Properties predicted by machine learning for materials that may not exist (not simulated directly):

## hexagonal Zr2Zn2Sn (P63/mmc)
ML-r2SCAN meta-GGA results
density of states at the Fermi level: 0.406 per eV per atom

## cubic BaFeSi (P213)
ML-r2SCAN meta-GGA results
density of states at the Fermi level: 0.474 per eV per atom